Learned estimates of DFT results for known or invented materials (not calculations).

a-Al2O3 with a Pd3Ir metal gate
functional: ML-r²SCAN
remark: a learned potential made the glass
unrelaxed work of separation: 1.1 J/m²

Al3La on amorphous Al2O3
functional: ML-r²SCAN
remark: a learned potential made the glass
unrelaxed work of separation: 1.7 J/m²

a-HfO2 with a GaW metal gate
functional: ML-r²SCAN
remark: a learned potential made the glass
unrelaxed work of separation: 0.9 J/m²

a-HfO2 with a crystalline TaWN2 metal gate, with 4.5 interfacial O atoms per nm²
functional: ML-r²SCAN
remark: a learned potential made the glass
unrelaxed work of separation: 4.4 J/m²

a-Al2O3 with an Al3Sr metal gate
functional: ML-r²SCAN
remark: a learned potential made the glass
unrelaxed work of separation: 1.6 J/m²

a-ZrO2 with a crystalline Si3VN4 metal gate, with 2 interfacial O atoms per nm²
functional: ML-r²SCAN
remark: a learned potential made the glass
unrelaxed work of separation: 3.7 J/m²

Mo3Y on amorphous HfO2
functional: ML-r²SCAN
remark: a learned potential made the glass
unrelaxed work of separation: 3.2 J/m²

a-ZrO2 with a crystalline Nb3YN4 metal gate, with 2 interfacial O atoms per nm²
functional: ML-r²SCAN
remark: a learned potential made the glass
unrelaxed work of separation: 3.9 J/m²

a-ZrO2 with an Os metal gate, with 2 interfacial O atoms per nm²
functional: ML-r²SCAN
remark: a learned potential made the glass
unrelaxed work of separation: 2.2 J/m²

a-ZrO2 with a La3Au metal gate
functional: ML-r²SCAN
remark: a learned potential made the glass
unrelaxed work of separation: 3.8 J/m²

a-HfSiO4 with a PtBe metal gate
functional: ML-r²SCAN
remark: a learned potential made the glass
unrelaxed work of separation: 1.7 J/m²

a-HfO2 with a ZnAu3 metal gate
functional: ML-r²SCAN
remark: a learned potential made the glass
unrelaxed work of separation: 0.9 J/m²

a-ZrO2 with a Ba3Ag metal gate, with 7 interfacial O atoms per nm²
functional: ML-r²SCAN
remark: a learned potential made the glass
unrelaxed work of separation: 3.1 J/m²

a-HfO2 with a largely disordered BeIr metal gate, with 2 interfacial O atoms per nm²
functional: ML-r²SCAN
remark: a learned potential made the glass
unrelaxed work of separation: 3.3 J/m²

MnSb on amorphous SiO2
functional: ML-r²SCAN
remark: a learned potential made the glass
unrelaxed work of separation: 0.0 J/m²

a-HfO2 with an Au3Ti metal gate
functional: ML-r²SCAN
remark: a learned potential made the glass
unrelaxed work of separation: 2.2 J/m²

a-SiO2 with a Pb3Be metal gate
functional: ML-r²SCAN
remark: a learned potential made the glass
unrelaxed work of separation: 0.1 J/m²

CoIr on amorphous ZrO2 with 7 O/nm² between them
functional: ML-r²SCAN
remark: a learned potential made the glass
unrelaxed work of separation: 2.2 J/m²

a-Al2O3 with a crystalline Ti3AlN4 metal gate
functional: ML-r²SCAN
remark: a learned potential made the glass
unrelaxed work of separation: 1.4 J/m²

a-HfSiO4 with a crystalline MoZrC2 metal gate, with 4.5 interfacial O atoms per nm²
functional: ML-r²SCAN
remark: a learned potential made the glass
unrelaxed work of separation: 2.0 J/m²

a-ZrO2 with a Hf3Ta metal gate, with 2 interfacial O atoms per nm²
functional: ML-r²SCAN
remark: a learned potential made the glass
unrelaxed work of separation: 4.3 J/m²

crystalline Lu on amorphous HfO2 with 4.5 O/nm² between them
functional: ML-r²SCAN
remark: a learned potential made the glass
unrelaxed work of separation: 4.7 J/m²

crystalline TaTiC2 on amorphous Al2O3
functional: ML-r²SCAN
remark: a learned potential made the glass
unrelaxed work of separation: 1.2 J/m²

a-HfSiO4 with a Zr3Mg metal gate
functional: ML-r²SCAN
remark: a learned potential made the glass
unrelaxed work of separation: 1.9 J/m²